Predictions of a model fitted to DFT for real and hypothetical materials

With ML-r2SCAN+rVV10, we obtain for 2L-HfS₂ (remark: this method failed a lab check) a work of separation of 0.273 J/m².